Machine-learning estimates, not calculations

According to surrogate HSE, Y on Al's site next to interstitial Mn in θ-Al2O3 in C2/m (remark: shallow levels aren't counted) has a transition level above valence band (+3/+2) of 1.13 eV.